Approximate values from a learned model for known or invented materials

Crystal & Symmetry & System & Method & Remark & Result \\
\hline
SrFCl(011) surface & Pnma, no. 62 & from the bulk band edges & ML-r2SCAN+rVV10 & - & ionization potential 7.83 eV \\
ScV2O6 & P1 & - & ML-r2SCAN+U & - & average linear thermal expansivity at room temperature 5.9 ppm/°C \\
Ba2NiTeO6 & C2/m & - & ML-r2SCAN+U & - & effective mass (holes) 2.51 mₑ \\
Si (001)–NbSn$_2$ interface, with W segregation & - & - & ML-r2SCAN with HSE06 band edges & this method failed a lab check & electron barrier height 0.52 eV \\